Q: What does ML-r2SCAN+rVV10 give for LaCu₂ (0001) grown on BeSiN₂ (010) (remark: this method failed a lab check)?
A: The work of interfacial separation is 2.16 J/m2.

Q: What does ML-RPBE give for the (100) surface of La7NbO4Se8 [Pbam]?
A: The H adsorption energy (RPBE) is -0.26 eV.

Task: estimate the ML-r²SCAN result for CsNbTeO₆ [No. 76].
Answer: estimated energy band gap 2.86 eV

Q: What does ML-r²SCAN give for Rb₈In₁₁ [No. 167]?
A: The plasma frequency ωp is 1.20 eV.